1. F-43m DyNiSb(110)/R-3c Al2O3(11-23), lattice match 2: ML-r²SCAN+rVV10 (remark: this method failed a lab check) separation work 1.8 J/m2
2. rhombohedral Y2MgO2S2 in #166, (01-15)-oriented surface: ML-r²SCAN+rVV10 valence band maximum below the vacuum level 5.5 eV
3. cubic Fe in #229, dilute limit of Si doping: ML-DFT-r2SCAN solution enthalpy referenced to the pure solute element -1.1 eV
4. trigonal Sb2Sn2Se5 in #164: ML-r²SCAN+rVV10 (remark: without LO-TO splitting) ω_max(Γ) 192 cm^-1
5. trigonal Sr2RhZn in #150, (0001)-oriented surface: ML-DFT-PBEsol work function Φ 2.5 eV
6. trigonal ZrSi2O6 in #162, (0001)-oriented surface, from the bulk band edges: ML-DFT-HSE06 valence band maximum below the vacuum level 8.8 eV
7. amorphous In0.15Te0.25Se0.17S0.43: ML-r²SCAN+rVV10 (remark: a learned potential made the glass) per-atom formation energy -0.2 eV atom⁻¹
8. monoclinic Sr6GaAg2 in #14: ML-DFT-r2SCAN plasma frequency ω_p 1.7 eV
9. In0.75Ga0.25As0.625P0.375/AlxGa1−xSb (x = 0.25) heterojunction, pseudomorphic on InAs(001): ML-HSE06 with spin–orbit coupling (remark: this method failed a lab check) conduction band offset E_c(Al0.25Ga0.75Sb) − E_c(In0.75Ga0.25As0.625P0.375) 0.9 eV
10. rhombohedral In4B6O15 in #146, V_{O}^{0} center, O-rich: ML-DFT-r2SCAN defect formation enthalpy ΔH_f 5.1 eV
11. ML WSSe (Se side down) in contact with Pd(111): ML-r²SCAN+rVV10 with HSE06 band edges (remark: this method failed a lab check) n-type SBH 1.3 eV
12. P4/mmm NbRu(110) on Ia-3 Y2O3(110): ML-r²SCAN+rVV10 with HSE06 band edges (remark: this method failed a lab check) n-type SBH 1.3 eV
13. rhombohedral Mn3Ni5Pt2 in #166, V_{Mn}^{0} center, Mn-rich: ML-DFT-r2SCAN defect formation enthalpy ΔH_f 2.2 eV
14. P3S3F3 in R-3, (01-12) surface: ML-r²SCAN+rVV10 valence band maximum below the vacuum level 6.3 eV
15. amorphous Al0.31Te0.69: ML-r²SCAN with HSE06's shift (remark: a learned potential made the glass; this method failed a lab check) predicted Tauc bandgap E_g 1.1 eV
16. CsKMo3O10 in P-1: ML-DFT-r2SCAN B_0 25 GPa
17. P63/mmc Mg(0001)/R-3m RbDyS2(0001): ML-r²SCAN+rVV10 (remark: this method failed a lab check) separation work 0.2 J/m2
18. Zr6RuPb in F4132: ML-DFT-r2SCAN predicted energy gap 0.0 eV
19. orthorhombic TiSn3O8 in #71, (011)-oriented surface, from the bulk band edges: ML-DFT-r2SCAN valence band maximum below the vacuum level 8.1 eV
20. ZrNi on Si(110): ML-r²SCAN with HSE06 band edges (remark: this method failed a lab check) n-type SBH 0.4 eV
21. Al0.875Ga0.125P0.6875Sb0.3125/AlAs heterojunction, pseudomorphic on GaP0.125Sb0.875(001): ML-HSE06 with spin–orbit coupling (remark: this method failed a lab check) conduction band offset E_c(AlAs) − E_c(Al0.875Ga0.125P0.6875Sb0.3125) 0.1 eV
22. amorphous Si0.8Ca0.17Zr0.03O1.83: ML-r²SCAN+rVV10 (remark: a learned potential made the glass) E-modulus 65 GPa
23. Pa4Al9B2Pt3C6 in P-3: ML-DFT-r2SCAN B_0 166 GPa
24. HfF4 in P21/c, (001) surface, from the bulk band edges: ML-DFT-r2SCAN valence band maximum below the vacuum level 11.3 eV